# Predictions of a model fitted to DFT for real and hypothetical materials (not first-principles results)

crystal	space group	method	electronic permittivity
Si3N4	P-6, no. 174	ML-HSE06	3.98